Rough figures, taken from calculations and perturbed at random

Compound, Symmetry, System, Method, (−/2−) thermodynamic transition level above the valence band edge [eV]
monoclinic HfO2, "P2_1/c, no. 14", oxygen-site carbon adjacent to an oxygen vacancy (CO–VO), approximate hybrid DFT (HSE06), 5.09